Surrogate-model predictions

4H-silicon carbide, defect pair of substitutional Cl on the Si site and substitutional vanadium on the Si site | ML-estimated HSE06 (remark: shallow levels aren't counted) | transition level ε(-/2-) measured from the VBM: 2.86 eV
o-hafnia (space group Pca2<sub>1</sub>), defect pair of substitutional F on the O site and N at an interstitial site | ML-estimated HSE06 (remark: shallow levels aren't counted) | transition level ε(0/2-) measured from the VBM: 5.31 eV